Formula, Method, Remark, Refractive index at a wavelength of 633 nm
"amorphous ZrYON (32.9 at.% Zr, 3.7 at.% Y, 47.6 at.% O and 15.9 at.% N)", ML-r2SCAN with HSE06's shift, a learned potential made the glass; this method failed a lab check, 2.385
amorphous W60Ni29Zn11 oxide, ML-r2SCAN with HSE06's shift, a learned potential made the glass; this method failed a lab check, 1.921
amorphous Sr58Ge26Li16 oxide, ML-r2SCAN with HSE06's shift, a learned potential made the glass; this method failed a lab check, 1.793
"amorphous aluminum tantalum calcium oxide (Ta/(Al+Ta+Ca) = 0.35, Ca/(Al+Ta+Ca) = 0.08)", ML-r2SCAN with HSE06's shift, a learned potential made the glass; this method failed a lab check, 1.858
amorphous S49Y30B21 oxide, ML-r2SCAN with HSE06's shift, a learned potential made the glass; this method failed a lab check, 1.659
"amorphous boron calcium phosphorus oxide (Ca/(B+Ca+P) = 0.28, P/(B+Ca+P) = 0.22)", ML-r2SCAN with HSE06's shift, a learned potential made the glass; this method failed a lab check, 1.588
amorphous La49Hf30Y21 oxynitride with 53% N, ML-r2SCAN with HSE06's shift, a learned potential made the glass; this method failed a lab check, 2.425
amorphous bismuth zirconium oxide (Zr/(Bi+Zr) = 0.46), ML-r2SCAN with HSE06's shift, a learned potential made the glass; this method failed a lab check, 2.305
"amorphous tin silicon gallium indium oxide (Si/(Sn+Si+Ga+In) = 0.33, Ga/(Sn+Si+Ga+In) = 0.22, In/(Sn+Si+Ga+In) = 0.12)", ML-r2SCAN with HSE06's shift, a learned potential made the glass; this method failed a lab check, 1.817
"amorphous lead indium germanium oxide (In/(Pb+In+Ge) = 0.17, Ge/(Pb+In+Ge) = 0.11)", ML-r2SCAN with HSE06's shift, a learned potential made the glass; this method failed a lab check, 2.280
amorphous Si47Zr53 at 1.951 g/cm³, ML-r2SCAN with HSE06's shift, a learned potential made the glass; this method failed a lab check, 2.546
amorphous ITZO (Sn:In:Zn = 70:26:4), ML-r2SCAN with HSE06's shift, a learned potential made the glass; this method failed a lab check, 2.095
"amorphous HfSiMgAlON (19.2 at.% Hf, 10 at.% Si, 6.6 at.% Mg, 1.1 at.% Al, 56.2 at.% O and 6.9 at.% N)", ML-r2SCAN with HSE06's shift, a learned potential made the glass; this method failed a lab check, 1.940
"amorphous zinc tungsten germanium aluminum oxide (Ge/(Zn+W+Ge+Al) = 0.18, W/(Zn+W+Ge+Al) = 0.17, Al/(Zn+W+Ge+Al) = 0.06)", ML-r2SCAN with HSE06's shift, a learned potential made the glass; this method failed a lab check, 1.920
amorphous Ti-Si-O (cation ratio Ti:Si = 87:13), ML-r2SCAN with HSE06's shift, a learned potential made the glass; this method failed a lab check, 2.283
"amorphous hafnium tantalum aluminum oxide (Ta/(Hf+Ta+Al) = 0.34, Al/(Hf+Ta+Al) = 0.19)", ML-r2SCAN with HSE06's shift, a learned potential made the glass; this method failed a lab check, 2.040
amorphous lanthanum barium oxide (La0.93Ba0.07O1.465), ML-r2SCAN with HSE06's shift, a learned potential made the glass; this method failed a lab check, 2.067
amorphous Al42Ge30Si28 oxide, ML-r2SCAN with HSE06's shift, a learned potential made the glass; this method failed a lab check, 1.609
amorphous niobium silicon oxide (Nb0.8Si0.2O2.4), ML-r2SCAN with HSE06's shift, a learned potential made the glass; this method failed a lab check, 1.999
"amorphous tin zinc germanium oxide (Zn/(Sn+Zn+Ge) = 0.39, Ge/(Sn+Zn+Ge) = 0.12)", ML-r2SCAN with HSE06's shift, a learned potential made the glass; this method failed a lab check, 2.030
amorphous Zr68Ba32 oxide, ML-r2SCAN with HSE06's shift, a learned potential made the glass; this method failed a lab check, 2.021
amorphous Ge-Zr-O (cation ratio Ge:Zr = 82:18), ML-r2SCAN with HSE06's shift, a learned potential made the glass; this method failed a lab check, 1.732
"amorphous BAlON (29.6 at.% B, 12.7 at.% Al, 46.2 at.% O and 11.5 at.% N)", ML-r2SCAN with HSE06's shift, a learned potential made the glass; this method failed a lab check, 1.617
amorphous Ge52In48 oxide, ML-r2SCAN with HSE06's shift, a learned potential made the glass; this method failed a lab check, 1.928